Surrogate-model predictions

[estimated r2SCAN] BN (space group F-43m), Pt migration by the interstitial mechanism, zinc-blende, charge +2: migration barrier = 2.45 eV